Estimated by a model fitted to DFT

crystal & method & remark & work of separation [J/m²] \\
\hline
cubic LaRh$_{2}$(111)/orthorhombic CaSc$_{2}$O$_{4}$(100) stack & estimated r2SCAN+rVV10 & this method failed a lab check: work of separation & 1.45 \\